Ba2Ni4AgGa3 (space group P-4m2) / ML-r2SCAN meta-GGA / elastic constant (C13) 63 GPa
Zn$_{4}$N$_{2}$S (space group #63) / ML-r2SCAN meta-GGA / elastic constant (C13) 64 GPa
La$_{2}$In$_{3}$Ge$_{2}$ (space group #12) / ML-r2SCAN meta-GGA / elastic constant (C13) 35 GPa
ordered Mg$_{0.5}$Zn$_{2.5}$Rh$_{2}$ (space group #12) / ML-r2SCAN meta-GGA / elastic constant (C13) 104 GPa
V$_{5}$W$_{4}$Cr (space group #123) / ML-r2SCAN meta-GGA / elastic constant (C13) 152 GPa
CaLa$_{2}$Mg$_{6}$ (space group #191) / ML-r2SCAN meta-GGA / elastic constant (C13) 18 GPa
Ca$_{3}$Pt$_{4}$ (space group #148) / ML-r2SCAN meta-GGA / elastic constant (C13) 67 GPa
BaMg4Rh3F22 (space group P2) / ML-r2SCAN meta-GGA / elastic constant (C13) 35 GPa
Sc$_{3}$Pt$_{5}$Au$_{10}$ (space group #127) / ML-r2SCAN meta-GGA / elastic constant (C13) 135 GPa
Y$_{8}$Sn$_{5}$Te (space group #82) / ML-r2SCAN meta-GGA / elastic constant (C13) 32 GPa
ordered CdTe$_{0.25}$Se$_{0.25}$S$_{0.5}$ (space group #121) / ML-r²SCAN+rVV10 / elastic constant (C13) 50 GPa
Cr$_{5}$Co (space group #65) / ML-r2SCAN meta-GGA / elastic constant (C13) 46 GPa